# Properties predicted by machine learning for known or invented materials (not simulated directly)

- Sr3La9Te2C2N6 (No. 47): ML-r²SCAN unscreened plasma frequency 2.2 eV
- YHfCu4(031) (No. 47): ML-r²SCAN vacuum work function 3.7 eV
- Ti4WAs6 (No. 38): ML-r²SCAN shear modulus 74 GPa
- SrCaGe(100) (No. 62): ML-r²SCAN surface energy σ 0.7 J m-2
- Nb5Se8 (No. 12): ML-r²SCAN unscreened plasma frequency 1.5 eV
- Ti3V3C5(001) (No. 8): ML-r²SCAN vacuum work function 3.5 eV
- Li2CdSe2 (Ibam): ML-r²SCAN+rVV10 shear modulus 14 GPa
- non-crystalline titanium barium oxide (Ba/(Ti+Ba) = 0.43): ML-r²SCAN+rVV10 (remark: a learned potential made the glass) density 4.6 g/cm³
- Ni3BAs(10-1) (No. 12): ML-r²SCAN surface energy σ 1.1 J m-2
- Rh3In2Sn2 (R-3m): ML-r²SCAN predicted band gap Eg 0.0 eV
- HfN(100) [Fm-3m]/BaAgSb(10-10) [P63/mmc] interface: ML-r²SCAN+rVV10 with HSE06 band edges (remark: this method failed a lab check) electron Schottky barrier 0.3 eV
- Bi3SeBr7(11-20) (No. 156): ML-r²SCAN+D4 surface energy σ 0.2 J m-2
- ZnFeAlO4(110) (No. 74): ML-BEEF-vdW, on RPBE's structures BEEF-vdW adsorption energy of HCOO -0.9 eV
- GeHfZrPd (No. 99): ML-r²SCAN shear modulus 47 GPa
- B3P3SeS6O6 (R-3), (10-14) surface: ML-r²SCAN valence band maximum below the vacuum level 6.2 eV
- Y3Ni5Sn19 (No. 63): ML-r²SCAN compression modulus 75 GPa
- MgCd2GeTe2Se2 (No. 160): ML-DD-RSH-CAM with spin-orbit coupling predicted band gap Eg 1.3 eV
- Ga2LaAs3O12(10-12) (No. 176): ML-r²SCAN surface energy σ 0.8 J m-2
- LuRhO (P42/mmc): ML-r²SCAN formation energy per atom -2.2 eV per atom
- W8SiB23 (No. 1): ML-r²SCAN unscreened plasma frequency 2.8 eV
- K2Na4Pu9Al3O36 (No. 2): ML-r²SCAN predicted band gap Eg 0.7 eV
- Pd6TlAs11 (Cm), (100) surface: an ML model of the study of adsorption in HSE06 (starting from r²SCAN's structures) energy of chlorine adsorption with the Heyd–Scuseria–Ernzerhof (HSE06) functional -0.4 eV
- Na(110) [Im-3m]/InSe(0001) [R3m]: ML-r²SCAN+rVV10 (remark: this method failed a lab check) ideal work of separation 0.6 J m-2
- Er2O2Se(0001) [P-3m1]/Ag2SeO4(011) [Fddd]: ML-r²SCAN+rVV10 (remark: this method failed a lab check) ideal work of separation 1.0 J m-2